Learned estimates of DFT results for real and hypothetical materials:

- Cs₂LiCoF₆ (Immm, orthorhombic): ML-HSE06 predicted energy band gap 3.95 eV
- GaRuTaO6 (P42nm), (100) surface, from the bulk band edges: ML-HSE06 valence band maximum below the vacuum level 7.77 eV
- LaHfSiOx glass (La:Hf:Si = 46:44:10): ML-r²SCAN+rVV10 (remark: a learned potential made the glass) formation energy -3.70 eV atom⁻¹
- Nb-Pb-O-N glass (cation ratio Nb:Pb = 52:48, N/(N+O) = 0.16): ML-r²SCAN+rVV10 (remark: a learned potential made the glass) E 51.4 GPa
- ML ZrSe₂ on a ZrSiTe electrode: ML-r²SCAN+rVV10 unrelaxed work of adhesion 0.27 J/m²
- Ge–Sb–Se glass (23 at.% Ge, 20 at.% Sb and 57 at.% Se): ML-r²SCAN+rVV10 (remark: a learned potential made the glass) formation energy -0.16 eV atom⁻¹
- Fe₄Co₇As₆ (Im3̄m, cubic), (111) surface: ML-RPBE ΔE_CH₃* (RPBE) 0.69 eV
- Ba4AlSbO8 (Cmmm): ML-r2SCAN G 50 GPa